These calculated values have been blurred a little, so none is exact

With approximate HSE06, we obtain for the Si-vacancy pair (Si_Al–V_N) in wurtzite AlN a (+2/+1) defect level below the bottom of the conduction band of 2.39 eV.
Calculations on the Cl-S pair (Cl_O–S_O) in β-Ga2O3 [C2/m] with approximate HSE06 (remark: Cl_O–S_O(+5) may not be converged) yield a (+5/+3) defect level below the bottom of the conduction band of 2.58 eV.
With approximate HSE06, we obtain for the C-S pair (C_Si–S_O) in alpha-quartz SiO2 [P3221] (remark: C_Si–S_O can rearrange into a lower defect; the host may rearrange around C_Si–S_O(+2)) a (+2/+1) defect level below the bottom of the conduction band of 6.45 eV.
With approximate HSE06, we obtain for the Cd-P pair (Cd_In–P_In) in zinc-blende InP [F-43m] a (0/-1) defect level below the bottom of the conduction band of 0.05 eV.
With approximate HSE06, we obtain for the Ti-Zr pair (Ti_Hf–Zr_Hf) in ferroelectric orthorhombic HfO2 a (0/-1) defect level below the bottom of the conduction band of 2.18 eV.
Calculations on the B-Ni pair (B_Si–Ni_i) in diamond cubic Si [Fd-3m] with approximate HSE06 yield a (0/-1) defect level below the bottom of the conduction band of 0.57 eV.